Source of all values: a machine-learned model estimating the named method's output, not calculations or measurements. Some random noise has been added.

Modelling a single Pt atom replacing Ga in the first coordination shell of Se substituting for N in GaN with estimated HSE06, one finds that the binding energy (drop in energy from two distant neutral defects to one neutral pair) is 1.7 eV.
Within the estimated r2SCAN approximation, the relaxed adhesion energy (work per area to split the interface, minimized over which surface keeps the impurity) for Ni(111) on RuO2(100) (rutile structure) with Cl at 2/3 monolayer coverage where the two meet (remark: not checked against measurements) takes the value 0.6 J/m2.
[estimated HSE06] The pair stabilization energy (energy saved by combining two neutral defects into a neutral complex) for one Zn atom in an interstitial position paired with Al on the Ge sublattice at nearest-neighbour distance in SiGe, ordered as zinc blende (the real alloy is random) is 1.3 eV.
The impurity-modified work of separation obtained with estimated r2SCAN for a layer of TiAl(101) on a substrate of TaN-ended Ta2N(11-21) (ε-Fe2N structure) with 0.50 ML of Zr sandwiched between them (remark: not checked against measurements) is 2.93 J/m².
Estimated r2SCAN segregation energy (dopant energy at the best interface site minus that inside the semiconductor) for substitutional Ga on the Si site at the plane of contact between Al and Si(110) (remark: an idealized interface): about -0.8 eV.
[estimated HSE06] The binding energy (separated minus paired, all defects neutral) for an extra H atom between lattice sites trapped at an empty Hf lattice site in hafnon, HfSiO4 is 6.3 eV.
The best-site segregation energy obtained with estimated r2SCAN for a single W interstitial located at the Si(111)/PdGe (MnP type) boundary (remark: an idealized interface) is -2.1 eV.
System: a layer of In(101) on a substrate of Hf-ended aluminium diboride-type HfB2(0001) with C at 3/4 monolayer coverage sandwiched between them (remark: not checked against measurements); functional: estimated r2SCAN; work of separation (relaxed, with the impurity staying on whichever surface gives the lower energy): about 2.24 J/m2.
With estimated HSE06, the neutral-state binding energy for the Cu-on-Zr substitution and the Ge_Hf substitutional defect in adjacent positions in the HfZrO4 (Pc) lattice is 0.0 eV.
